ML-r2SCAN meta-GGA gives orthorhombic potassium trifluoroberyllate (KBeF3) (space group P212121) a total infrared intensity of 1545 km/mol.

ML-r2SCAN meta-GGA predicts that triclinic C3PO4Cl3 (space group P1) has a total infrared intensity of 6103 km/mol.

ML-r2SCAN meta-GGA gives orthorhombic CuYCaSeS2 (space group Cmcm) a total infrared intensity of 2233 km/mol.

ML-r²SCAN+U and HSE06 predicts that Ra2Co(PO4)2 (space group P21/c) has a total infrared intensity of 7802 km/mol.

ML-r2SCAN meta-GGA gives monoclinic ZnLiKP2O7 (space group P21/c) a total infrared intensity of 7022 km/mol.

ML-r2SCAN meta-GGA gives monoclinic Al3PrO6 (space group C2/c) a total infrared intensity of 7435 km/mol.

ML-r2SCAN meta-GGA gives BaPt(PO4)2 (space group C2/m) a total infrared intensity of 9920 km/mol.

ML-r2SCAN meta-GGA predicts that SrLaO2(O2) (space group Cm) has a total infrared intensity of 2462 km/mol.

ML-r2SCAN meta-GGA predicts that orthorhombic TaInMg2N4 (space group Pmn21) has a total infrared intensity of 7946 km/mol.

ML-r2SCAN meta-GGA predicts that tetragonal YSbV2O8 (space group I-4m2) has a total infrared intensity of 15307 km/mol.

ML-r²SCAN+rVV10 and r²SCAN predicts that orthorhombic VBaRbSe4 (space group Pnma) has a total infrared intensity of 953 km/mol.

ML-r²SCAN+rVV10 and r²SCAN gives Mg3CdTe4 (space group P-4m2) a total infrared intensity of 1757 km/mol.